Q: What does ML-r²SCAN+rVV10 give for a film of vanadium(110) on indium tantalate (−111) (remark: this method failed a lab check)?
A: The W_sep is 3.07 J m-2.

Task: estimate the ML-r2SCAN result for LaYAg2Sn2 [P3m1].
Answer: plasma frequency 1.57 eV

Task: estimate the ML-r²SCAN+rVV10 result for orthorhombic gadolinium aluminate (001)/cubic strontium titanate (100) (remark: this method failed a lab check).
Answer: W_sep 2.35 J m-2

Q: What does ML-DD-RSH-CAM give for a vacancy on the gallium sublattice (V_Ga) in GaGeAlO5 [P3_1] (remark: further charges may be stable)?
A: The (0/1-) thermodynamic transition level above the valence band edge is 3.69 eV.

Task: estimate the ML-r2SCAN result for Er3Cu4Ge4 [Pmma] (remark: 4f levels left out).
Answer: estimated band gap 0.00 eV

Task: estimate the ML-r2SCAN result for RhSnCl7 [C222_1].
Answer: estimated band gap 1.91 eV

Q: What does ML-r²SCAN+rVV10 give for the CuRb3PN5(001) surface [I-42m]?
A: The specific surface energy is 0.41 J m-2.

Task: estimate the ML-HSE06 result for Li2Sr3Sc2O5Se2 [P31m].
Answer: estimated band gap 3.42 eV